Estimates, from a fitted model

Columns: ML-estimated fundamental gap [eV]; ML-estimated heat conductivity [W/(m K)]; ML-estimated formation enthalpy [eV per atom]; ML-estimated Debye temperature [kelvins]
NbSb0.9Cr0.1O4: 2.48, 1.5, -2.29, 380
HgCr2S3.8Se0.2: 1.32, 2.1, -0.75, 240
Ga9 In3 La1 Na3 Te21: 1.26, 0.75, -0.61, 160
antimony monofluoride [C2/m, No. 12]: 1.56, 7.3, -1.39, 180
In0.79Ga0.21As: 0.53, 8, -0.30, 260
Rb2Ir(IO3)6: 2.27, 1.1, -0.63, 210
I2 O1 Os1: 0.72, 2.4, -0.47, 150
Rb1 Sm1 Te2 [R-3m, No. 166]: 2.21, 1.5, -1.60, 170